Estimates from a network trained on simulations (not calculations):

formula	space group	system	functional	remark	result
BaGeF6	R-3m	Ir on Ge's site	ML-DD-RSH-CAM	further charges may be stable	transition level ε(0/-1) measured from the VBM 7.3 eV
a-Nb-Ge-As (34 at.% Ge and 20 at.% As, balance Nb)	-	-	ML-r2SCAN+rVV10	a learned potential made the glass	dens. 7.2 g/cm^3
YGaO₃/NaSbO₃ interface, pseudomorphic on KTa₀.₂₅Sb₀.₇₅O₃(001)	-	-	an ML model of a dielectric-dependent hybrid + SOC	this method failed a lab check	valence band discontinuity ΔEv (positive if higher in YGaO₃) 0.5 eV
a-Sn-Zr-Si-O (cation ratio Sn:Zr:Si = 88:7:5)	-	-	ML-r2SCAN+rVV10	a learned potential made the glass	dens. 6.3 g/cm^3